Estimates, from a fitted model

Columns: ML-estimated highest phonon frequency ω_max [cm-1]; ML-estimated energy of formation [eV/atom]; ML-estimated mean atomic volume [Å³]
Ta4Pd3Te15.96Gd0.04 is 210 -0.36 26.6
ordered Na1.5Cs0.5O is 330 -1.4 17.93
MnCrAsO6 (P42nm) is 800 -1.9 9.57
CsMn2Te4 is 220 -0.60 33.5
Al4 Ga3 Gd1 O12 is 810 -3.1 9.77
SiZrAs is 350 -0.9 17.81
CrTb3S7Si is 540 -1.8 20.2
PrGaSi0.05Ge0.95 is 280 -0.76 22.1
Fe1 I1 O1 is 580 -1.1 21.1
O3 S1 Sn1 is 940 -1.5 15.13
Al3 Cr4 O12 Y1 is 780 -3.0 9.47
LiBr0.9F0.1 is 210 -1.9 19.71
Ga1 O4 Rb1 Si1 is 1000 -2.7 15.56
As2 Li1 Sn2 is 290 -0.30 23.3
silver(I) tellurate (Ag2TeO4) is 730 -0.75 14.01
potassium lithium molybdate (KLiMoO4) is 930 -2.3 16.47